Neural-network predictions for known or invented materials (not first-principles results)

We ran ML-r2SCAN+U+rVV10 on tetragonal Cu2MnI4 (P-42m) and found that its hole effective mass is 1.7 m_0. When orthorhombic hafnium monosilicide (Pnma) is calculated with ML-DFT-r2SCAN, the ρ(300 K) is 19 micro-ohm cm. When P-4m2 InGaAs2(112) [zincblende (110)] on Fm-3m SnTe(110) is calculated with ML-r2SCAN+rVV10 with HSE06 band edges, the VBM of InGaAs2 relative to SnTe is -0.5 eV. We ran ML-r2SCAN+rVV10 with HSE06 band edges on monolayer ZrS3 on Co(0001) (remark: this method failed a lab check) and found that its Schottky barrier to the conduction band is 0.2 eV.